# Machine-learning estimates for materials that may not exist (not first-principles results)

SmNiSn2 (space group Cmcm), (190) surface by ML-r2SCAN → isotropic surface stress f (tensile positive) 1.63 N/m
CaCd4Te5 (space group I-4m2), (112) surface by ML-r2SCAN+rVV10 → isotropic surface stress f (tensile positive) 0.25 N/m
BaPb8V6O24 (space group P-3m1), (0001) surface by ML-r2SCAN → isotropic surface stress f (tensile positive) 0.36 N/m
ZnTe (space group P63/mmc), (10-10) surface by ML-r2SCAN+rVV10 → isotropic surface stress f (tensile positive) 0.46 N/m
Sr4InFe6O14 (space group R-3m), (10-17) surface by ML-r2SCAN → isotropic surface stress f (tensile positive) 0.72 N/m
LaBiO3 (space group Imma), (141) surface by ML-r2SCAN → isotropic surface stress f (tensile positive) 0.54 N/m
FeTl2Au9 (space group P-3m1), (0001) surface by ML-r2SCAN+U → isotropic surface stress f (tensile positive) 1.42 N/m
Ba2BiNbO6 (space group C2/m), (111) surface by ML-r2SCAN → isotropic surface stress f (tensile positive) 0.23 N/m
Zn2TaN3 (space group C2/m), (10-1) surface by ML-r2SCAN → isotropic surface stress f (tensile positive) 1.26 N/m
Ho2NiSi (space group P21/m), (001) surface by ML-r2SCAN → isotropic surface stress f (tensile positive) 1.40 N/m
Ca3Si3GeF (space group C2), (11-2) surface by ML-r2SCAN → isotropic surface stress f (tensile positive) 0.79 N/m
MnReO4 (space group P2/c), (110) surface by ML-r2SCAN+U → isotropic surface stress f (tensile positive) 0.58 N/m
YAlNb (space group Pnma), (001) surface by ML-r2SCAN → isotropic surface stress f (tensile positive) 1.33 N/m
LaMgPd2 (space group R-3m), (0001) surface by ML-r2SCAN → isotropic surface stress f (tensile positive) 0.77 N/m
NiAl4S7 (space group Cmcm), (110) surface by ML-r2SCAN+U → isotropic surface stress f (tensile positive) 0.39 N/m
ZrGeBi (space group I4/mmm), (110) surface by ML-r2SCAN → isotropic surface stress f (tensile positive) 1.32 N/m